Predictions of a model fitted to DFT for possibly hypothetical materials (not calculations):

According to ML-DFT-r2SCAN, PbGdF5 (space group C2/c) has a bulk modulus B of 81 GPa.